P-6m2 TaN(10-11) on top of P63/m AcCl3(11-20), lattice match 2 by ML-r2SCAN+rVV10 => shortest distance across 2.5 Å
La2VI [P63/mmc] by ML-PBEsol => density 6.4 g/cm³
Hf2Pt3ZnGe4 [P4/nmm] by ML-r2SCAN => interband ε2 (1.5 eV) 27
Ba1 Co1 O10 Sr2 Ta1 [No. 143] by ML-r2SCAN + spin-orbit coupling => conduction spin splitting coefficient α 0.061 eV Å
Ca2NiP4 (calcium nickel phosphide) [No. 115] by ML-r2SCAN+rVV10 => reflectance (650 nm) 47 %
Ni2Au2In [C2/m] by ML-r2SCAN => reflectance (650 nm) 56 %
DyBiAl2O6 (dysprosium bismuth aluminum oxide) [No. 44] by ML-r2SCAN => widest phonon gap 11 cm-1
Sc-Ni-Sn compound Sc3Ni4Sn4 [No. 71] by ML-r2SCAN => lowest plasmon 15 eV